Calculated results with some random noise added

{"compound": "polar orthorhombic HfO2", "system": "1NN complex of C occupying one O site with the Mg-on-Hf substitution", "method": "approximate HSE06", "remark": "the host may rearrange around Mg_Hf(0)", "neutral binding energy [eV]": 5.08}